Formula  Space group  Method  Remark  net magnetic moment μ [μ_B/atom]
PdIrGa₂ScHo  P4/mmm  ML-DFT-r2SCAN  4f moments left out  0.00
Y₆Sb₂AsSe₃  C2/m  ML-r2SCAN+rVV10  -  0.00